Estimated by a model fitted to DFT

[surrogate HSE06] monoclinic ZrO2 (P21/c), Lu_Zr-Sn_Zr pair: binding energy of the neutral pair = 0.23 eV
[ML-HSE06] SnO, Pt on interstitial sites, q = 0, tetragonal: migration barrier = 0.82 eV
[estimated r2SCAN] Cu2O (Pn-3m), migration of interstitial arsenic, cuprite, charge +1: kinetic barrier to long-range diffusion = 0.71 eV
[surrogate HSE06] cubic In2O3, nearest-neighbor pair of an extra, interstitial Ni atom and an extra, interstitial C atom: complex binding energy, C_i(+1) + Ni_i(+1) → C_i–Ni_i(+2) = 0.51 eV
[ML-predicted HSE06] cubic CeO2, complex of a Ca_Ce substitution and gallium on the cerium site: complex binding energy, Ca_Ce(0) + Ga_Ce(0) → Ca_Ce–Ga_Ce(0) = 1.01 eV
[ML-predicted HSE06] wurtzite GaN, O replacing a N atom beside a Cl atom occupying a N site: equilibrium binding energy at the valence band's top = -0.82 eV
[surrogate r2SCAN] MoS2 (P63/mmc), migration of interstitial O, bulk 2H, charge -2: rate-limiting migration barrier = 1.61 eV
[ML-HSE06] wurtzite BeO, single Ta atom replacing Be next to a single Cl interstitial (remark: shallow levels aren't counted): -1/-2 level relative to the VBM = 7.95 eV
[estimated r2SCAN] Ga2O3, I_i carrying total charge +3, β-phase: migration enthalpy = 0.85 eV
[ML-predicted HSE06] diamond-cubic Ge, Li_i-Li_i pair: binding energy associated with Li_i(+1) + Li_i(+1) → Li_i–Li_i(+2) = -0.24 eV
[ML-r2SCAN] YF3 (Pnma), N_F–V_F complex in the -3 charge state, orthorhombic: activation energy for migration = 1.91 eV
[ML-estimated HSE06] zinc-blende GaAs (F-43m), extra K atom between lattice sites and one Ag atom in place of a host Ga atom side by side: pair binding energy at total charge 0 = 0.53 eV
[ML-estimated HSE06] α-quartz SiO2, S-on-O substitution adjacent to the C_i defect: complex binding energy with E_F at the valence band's top = -0.34 eV
[ML-estimated HSE06] Hf0.5Zr0.5O2 in hafnia's polar orthorhombic form, with Hf and Zr in alternate (001) planes, first-neighbour pair formed by La on the Zr sublattice and substitutional P on the Hf site: neutral-state association energy = 4.51 eV
[ML-estimated HSE06 hybrid DFT] 3C-SiC (F-43m), interstitial Co next to interstitial vanadium (V, which isn't a vacancy): complex binding energy (energy released on pairing) for Co_i^{+} + vanadium_i^{0} + e⁻ → (Co_i–vanadium_i)^{0} = 1.03 eV
[surrogate HSE06] ZnTe (F-43m), P at a site normally held by Te in the first coordination shell of one Ti atom in place of a host Zn atom: binding energy with the Fermi level at the conduction band's bottom = 0.12 eV
[ML-HSE06] crystalline InGaZnO4, with Ga and Zn ordered in rows, In_Zn-V_Ga complex: binding energy (positive if they attract) (In_Zn(+1) + v_Ga(-2) → In_Zn–v_Ga(-1)) = 1.03 eV
[ML-estimated HSE06] wurtzite AlN, substitutional Zr on the Al site and a single Fe interstitial side by side: binding energy of the complex formed via Zr_Al(0) + Fe_i(0) → Zr_Al–Fe_i(0) = 0.84 eV
[ML-estimated HSE06] zinc-blende GaP (F-43m), Mg_Ga-Be_i complex: energy lowering upon pairing, Mg_Ga(-1) + Be_i(0) → Mg_Ga–Be_i(-1) = 0.2 eV
[ML-HSE06] zinc-blende BAs, Cl_As-Ga_B pair: binding energy (positive if they attract) (Cl_As(+1) + Ga_B(0) → Cl_As–Ga_B(+1)) = 0.53 eV
[ML-estimated HSE06] zinc-blende ZnSe, Mg_Zn-Y_Zn complex: neutral binding energy = 0.05 eV
[ML-predicted HSE06] wurtzite ZnO, nearest-neighbor pair of Cl replacing an O atom and C replacing a Zn atom: binding energy (positive if they attract) (C_Zn(0) + Cl_O(+1) → C_Zn–Cl_O(+1)) = 1 eV
[surrogate HSE06] α-CaF2, P replacing a F atom paired with Si substituting for Ca (remark: shallow levels aren't counted): thermodynamic 0/-2 level above the valence band = 7.72 eV
[estimated HSE06] rutile GeO2 (P42/mnm), Ga on Ge's site next to interstitial Mn (remark: shallow levels aren't counted): transition level for +2/+1 relative to the VBM = 1.6 eV